# Neural-network predictions for possibly hypothetical materials (not first-principles results)

ML-r2SCAN run on amorphous 51.1SnO2·27.3BaO·13.6In2O3·8ZnO (remark: a learned potential made the glass) finished: static dielectric constant = 14.2
ML-r2SCAN run on MgMn gate on ZrO2 (remark: a learned potential made the glass) finished: work of separation with slabs frozen at the interface geometry = 1.99 J/m2
ML-r2SCAN run on rhombohedral YFe4PdAu in R-3m, rhombohedral finished: Drude plasma frequency calculated with r2SCAN = 3.70 eV
ML-r2SCAN run on tetragonal Na2GeN2 in I-42d, tetragonal, neutral vacant nitrogen site, in the nitrogen-rich limit finished: formation energy E_f = 2.35 eV